# Surrogate-model predictions

orthorhombic Sr2ScGaO5, La atom occupying a Sr lattice site (La_Sr) by ML-r²SCAN with HSE06 band edges (remark: further charges may be stable) -> trap level Et − Ev (+1/0) 4.21 eV
CaCuO2 (#166), (10-14)-oriented surface by ML-DFT-r2SCAN -> VBM depth below vacuum 4.09 eV
La2Ir3Sn (#166) by ML-DFT-r2SCAN -> predicted energy gap 0.00 eV
Sc2TiAg2SeO9 (Fmm2) by ML-r²SCAN and r²SCAN+rVV10 -> static dielectric constant κ 20.3
F-43m ThNiSn(110) on P63mc ZnO(11-20) by ML-r²SCAN+rVV10 with HSE06 band edges -> ΔEv (film relative to the substrate) 2.37 eV
YIn/GaN(000-1) stack by ML-r²SCAN with HSE06 band edges (remark: this method failed a lab check) -> electron barrier height 0.47 eV
Be3In on amorphous Al2O3 by ML-DFT-r2SCAN (remark: a learned potential made the glass) -> unrelaxed W_sep 1.90 J m⁻²
Hf0.6Si0.4O2/single-layer WS2 heterojunction by ML-r²SCAN with hybrid band edges (remark: a learned potential made the glass; this method failed a lab check) -> conduction band discontinuity (insulator relative to the semiconductor) 2.03 eV
ScAl3(111) on an AgScSe2(10-10) substrate, coincidence cell 2 by ML-r²SCAN+rVV10 (remark: this method failed a lab check) -> W_sep 1.31 J m⁻²
Ba2Ge (Pnma), Sb on Ge's site, in the growth that favours it most by ML-r²SCAN with HSE06 band edges (remark: further charges may be stable) -> midgap formation energy -0.09 eV
Sr7Mg6Ga3NiAg6 (C2) by ML-DFT-r2SCAN -> predicted energy gap 0.00 eV
GaP/Al0.1875Ga0.8125As on GaP(001) by ML-HSE06 + SOC (remark: this method failed a lab check) -> ΔEv (first layer relative to the second layer) -0.60 eV
AsSiP3O11 (R-3c) by ML-r²SCAN and HSE06 -> static dielectric constant κ 7.1
Sc3Si5/ZnO(0001) stack by ML-DFT-r2SCAN -> specific interfacial energy -4.64 J m⁻²
Fr6Rb2Fe3CoAt16 (P21/m) by ML-r²SCAN+U+rVV10 -> hole effective mass 3.7 mₑ
amorphous ZrO2–SrO–TeO2 (50 mol% ZrO2, 35 mol% SrO, 15 mol% TeO2) by ML-r²SCAN with HSE06's shift (remark: a learned potential made the glass; this method failed a lab check) -> predicted Tauc gap energy ET 4.36 eV
Ca2MgBi2 (Cmc21), (110) surface, from the bulk band edges by ML-r²SCAN+rVV10 -> VBM depth below vacuum 3.46 eV
crystalline Ti3Mo/HfO2 by ML-DFT-r2SCAN (remark: a learned potential made the glass) -> unrelaxed W_sep 4.04 J m⁻²
ErAuSn(110) covered by Ag(111) by ML-r²SCAN+rVV10 with HSE06 band edges (remark: this method failed a lab check; 4f levels left out) -> electron barrier height 0.13 eV
interface between Tl(0001) and Ca-terminated CaTiO3(010) (orthorhombic perovskite type) by ML-r²SCAN+rVV10 with HSE06 band edges -> electron barrier height 1.15 eV
amorphous Si0.63B0.21P0.16O1.44N0.36 by ML-DFT-r2SCAN (remark: a learned potential made the glass) -> εs 4.39
ZnIn2Te4(100) on a Ba3P2O8(0001) substrate by ML-r²SCAN+rVV10 (remark: this method failed a lab check) -> W_sep 0.18 J m⁻²
YHf2Si2Ni6 (#187) by ML-DFT-r2SCAN -> modulus of rigidity 81 GPa
Cs2O(0001)/Cu2ZnSiS4(110) junction by ML-r²SCAN+rVV10 with HSE06 band edges -> ΔEv (film relative to the substrate) 2.11 eV